Machine-learning estimates for possibly hypothetical materials (not first-principles results)

Task: estimate the ML-r²SCAN+rVV10 result for the (010) face of LuNbO₄ (lutetium niobate) (#15).
Answer: ionization potential 7.9 eV

Q: What does ML-r²SCAN+rVV10 give for the (111) face of VO(AsO₄) (vanadyl arsenate) (#2)?
A: The ionization potential is 8.4 eV.